Estimated by a model fitted to DFT

We ran ML-predicted HSE06 on O occupying one N site and interstitial F side by side in h-BN in P63/mmc and found that its binding energy (attraction positive) for O_N(+1) + F_i(-1) → O_N–F_i(0) is 2.54 eV. When one H atom in an interstitial position as a nearest neighbour of Re substituting for C in 3C-SiC is calculated with ML-estimated HSE06, the binding energy (positive if they attract) (Re_C(+1) + H_i(+1) → Re_C–H_i(+2)) is 1.41 eV. We ran ML-predicted HSE06 on substitutional Be on the Hf site and Fe substituting for Hf on neighbouring sites in Hf0.5Zr0.5O2 in hafnia's polar orthorhombic form, with Hf and Zr in alternate (001) planes and found that its binding energy for Be_Hf(-2) + Fe_Hf(-2) → Be_Hf–Fe_Hf(-4) is -0.3 eV. When interstitial vanadium next to an Al substitutional on Hf in monoclinic HfO$_{2}$ in P2$_{1}$/c, No. 14 is calculated with ML-predicted hybrid DFT (HSE06) (remark: shallow levels aren't counted), the E(1+/2+) - E$_{VBM}$ is 2.91 eV. When one Mg atom in place of a host Al atom paired with interstitial Cr at nearest-neighbour distance in wurtzite AlN in P63mc is calculated with ML-predicted HSE06 (remark: shallow levels aren't counted), the position of the +1/0 level above the VBM is 2.55 eV.